Source of all values: a machine-learned model estimating the named method's output, not calculations or measurements. Some random noise has been added.

ML-predicted HSE06 puts the total binding energy for a complex of one vacancy and one Te and three Ga on adjoining lattice sites in elemental silicon-I (remark: all defects neutral) at 6.6 eV.
Using ML-predicted HSE06, we find that the binding energy E_b for neutral pair from neutral constituents (positive if bound) for Sr incorporated on the Si sublattice adjacent to Y incorporated on the Ge sublattice (Sr_Si–Y_Ge) in zincblende SiGe (F-43m, #216, an ordered alloy) is 2.4 eV.
Q: What is the ML-predicted HSE06 binding energy (positive if they attract) (between neutral defects) for the N_Ge-Co_Ge complex in diamond-cubic Ge (Fd-3m, no. 227)? A: 1.25 eV.
This section concerns the Se_Si–Cuᵢ complex in zincblende GeSi (F-43m, an ordered alloy), whose binding energy (positive if they attract) (between neutral defects) in ML-predicted HSE06 is 0.1 eV.
The neutral-interstitial binding energy for diamond-cubic Ge containing an extra oxygen atom between lattice sites attached to a vacancy decorated with two Al on adjacent substitutional sites, according to ML-predicted HSE06, is 3.39 eV.
As for the complex formed by a substitutional Sn dopant and a substitutional Fe dopant in Si-I, the binding energy (positive if they attract) (between neutral defects) with ML-predicted HSE06 comes out at 0.42 eV.
Here the cluster binding energy (isolated neutral vacancy and dopants minus the neutral cluster) for a vacancy with one As and one Al on neighbouring lattice sites in diamond-cubic germanium (Fd-3m) is given by ML-predicted HSE06 as 2.0 eV.
For the SIn2V complex in Si, the overall cluster binding energy (all species neutral, positive when more stable than the fully separated parts) at the ML-predicted HSE06 level of theory is 6.2 eV.
Applied to Sc on Ge's site next to interstitial Nb in zinc-blende SiGe (F-43m, an ordered alloy), ML-predicted HSE06 gives the E_bind (positive means attraction) for neutral pair from neutral constituents as about 2.0 eV.
The E<sub>b</sub> (neutral pair from neutral constituents, positive if bound) that ML-predicted HSE06 assigns to Mn on Ge's site next to interstitial Pd in zinc-blende SiGe (F-43m, an ordered alloy) is about 1.8 eV.
